Estimates from a network trained on simulations for real and hypothetical materials (not simulated directly)

With ML-r²SCAN, we obtain for La8 Ni1 S3 Se3 (R-3m) a real part of the dielectric function at 633 nm of -1.5.
Calculations on Li3 Mo1 N1 O3 (Pmn21) with ML-r²SCAN yield a v_m of 3.53 km/s.
With ML-r²SCAN, we obtain for In1 P1 Si4 (C2) an A_U of 0.57.
Calculations on Ag1 In3 La4 (Pm) with ML-r²SCAN yield an imaginary part of the interband dielectric function at 0.5 eV of 53.